MgAl2TeO6 [C2/c] by ML-DFT-r2SCAN => mass-specific isochoric heat capacity at 298 K 0.58 J/g·K
lithium zinc oxide (Li6ZnO4) [P42/nmc] by ML-r²SCAN+U => mass-specific isochoric heat capacity at 298 K 1.2 J/g·K
GaBr3 [P21/c] by ML-r²SCAN+rVV10 => mass-specific isochoric heat capacity at 298 K 0.31 J/g·K
Mg2Co(VO4)2 [P-1] by ML-r²SCAN+U => mass-specific isochoric heat capacity at 298 K 0.71 J/g·K